Estimates for ideal, clean interfaces

ML-predicted r2SCAN+rVV10 gives I4/m Ti4O5(001) on P42/mnm MgTa2O6(100) (remark: this method failed a lab check: work of separation) a work of separation per unit area of 1.42 J m⁻².
ML-predicted r2SCAN+rVV10 gives P6₃/mmc Dy(0001) covered by Pnma Ir₃Si₄(100) a work of separation per unit area of 3.74 J m⁻².
ML-predicted r2SCAN+rVV10 gives Cmcm ZrGe₂(001) covered by Pm3̄m HoTl(110) a work of separation per unit area of 2.13 J m⁻².
ML-predicted r2SCAN+rVV10 predicts that I4̄2d AgInS₂(110) covered by Pm3̄m Ti₃AlC(110) (remark: this method failed a lab check: work of separation) has a work of separation per unit area of 3.31 J m⁻².
ML-predicted r2SCAN+rVV10 predicts that C2/c V₂Se₉(110) covered by Fm3̄m MgS(100) has a work of separation per unit area of 0.23 J m⁻².
ML-predicted r2SCAN+rVV10 gives Ia3̄ Tm₂O₃(110) covered by Fm3̄m Au(100) (remark: this method failed a lab check: work of separation) a work of separation per unit area of 1.07 J m⁻².
ML-predicted r2SCAN+rVV10 predicts that Pm3̄m FeRh(100) covered by P4/mcc NbTe₄(100) has a work of separation per unit area of 2.21 J m⁻².
ML-predicted r2SCAN+rVV10 predicts that Fm3̄m MgO(100) covered by Cmc2₁ Rb₂S₃(010) has a work of separation per unit area of 0.4 J m⁻².
ML-predicted r2SCAN+rVV10 gives I4/m Ti4O5(101) on Cmce Ga(100) a work of separation per unit area of 2.64 J m⁻².
ML-predicted r2SCAN+rVV10 gives Fm3̄m Pb(111) covered by Pnma Ru₂Si(100) a work of separation per unit area of 2.68 J m⁻².
ML-predicted r2SCAN+rVV10 gives Fd3̄m C(100) covered by Fm3̄m CdO(100) a work of separation per unit area of 3.19 J m⁻².
ML-predicted r2SCAN+rVV10 gives Fm3̄m NdSe(100) covered by P6̄2m TaN(101̄0) a work of separation per unit area of 2.52 J m⁻².
ML-predicted r2SCAN+rVV10 predicts that P3̄m1 MgI₂(0001) covered by P3̄m1 ZrTe₂(0001) (remark: this method failed a lab check: work of separation) has a work of separation per unit area of 0.23 J m⁻².
ML-predicted r2SCAN+rVV10 predicts that Pm3̄m Cu₃Au(110) covered by Pm3̄m ThRh₃(100) has a work of separation per unit area of 3.72 J m⁻².
ML-predicted r2SCAN+rVV10 gives P4₂/mnm GeO₂(100) covered by R3c Ag₃AsSe₃(112̄0) a work of separation per unit area of 0.28 J m⁻².
ML-predicted r2SCAN+rVV10 predicts that P2₁/c LaTaO₄(100) covered by Pm3̄m VIr₃(110) (remark: this method failed a lab check: work of separation) has a work of separation per unit area of 2.04 J m⁻².
ML-predicted r2SCAN+rVV10 gives Fm3̄m ScS(100) covered by I4₁/amd Mo₂N(100) a work of separation per unit area of 1.7 J m⁻².
ML-predicted r2SCAN+rVV10 gives Fm3̄m Rh(111) covered by Pm3̄m AuZn(100) a work of separation per unit area of 3.7 J m⁻².
ML-predicted r2SCAN+rVV10 predicts that Im3̄m W(110) covered by Pm3̄m NdZn(111) has a work of separation per unit area of 3.53 J m⁻².
ML-predicted r2SCAN+rVV10 predicts that Pm-3m Cu3Au(111) on Fm-3m CsH(100) (remark: this method failed a lab check: work of separation) has a work of separation per unit area of 0.87 J m⁻².
ML-predicted r2SCAN+rVV10 gives I4/mmm K₂MgH₄(001) covered by Cmcm TiSi₂(010) (remark: this method failed a lab check: work of separation) a work of separation per unit area of 0.63 J m⁻².
ML-predicted r2SCAN+rVV10 gives Im3̄m K(110) covered by P3̄m1 Ni₂In₃(011̄1) a work of separation per unit area of 1 J m⁻².
ML-predicted r2SCAN+rVV10 predicts that P3₂21 SiO₂(011̄1) covered by P6₃/mmc PdTe(101̄0) (remark: this method failed a lab check: work of separation) has a work of separation per unit area of 0.49 J m⁻².
ML-predicted r2SCAN+rVV10 predicts that P4/mbm Mo₃B₂(110) covered by Fm3̄m LaSb(100) has a work of separation per unit area of 2.27 J m⁻².
ML-predicted r2SCAN+rVV10 predicts that Im3̄m V(110) covered by Fm3̄m Co₂MnGa(110) has a work of separation per unit area of 5.3 J m⁻².
ML-predicted r2SCAN+rVV10 predicts that Im3̄m Nb(100) covered by I4/mmm MoSi₂(110) has a work of separation per unit area of 4.14 J m⁻².
ML-predicted r2SCAN+rVV10 predicts that Cmcm YGe₃(021) covered by P6̄2m TaN(101̄0) has a work of separation per unit area of 2.65 J m⁻².
ML-predicted r2SCAN+rVV10 predicts that P3̄m1 MgO₂H₂(0001) covered by Fm3̄m ScSe(100) (remark: this method failed a lab check: work of separation) has a work of separation per unit area of 0.3 J m⁻².
ML-predicted r2SCAN+rVV10 predicts that P6₃/mcm Zr₅Al₃C(101̄1) covered by P4/mmm FePt(100) has a work of separation per unit area of 4.09 J m⁻².
ML-predicted r2SCAN+rVV10 gives C2/c Bi2Ti4O11(100) on Amm2 SrNb6O16(010) a work of separation per unit area of 0.84 J m⁻².
ML-predicted r2SCAN+rVV10 gives I4₁/amd YSi₂(103) covered by Fm3̄m Pd(100) a work of separation per unit area of 4.48 J m⁻².
ML-predicted r2SCAN+rVV10 gives Fm3̄m NaF(100) covered by Fm3̄m NdS(100) (remark: this method failed a lab check: work of separation) a work of separation per unit area of 0.48 J m⁻².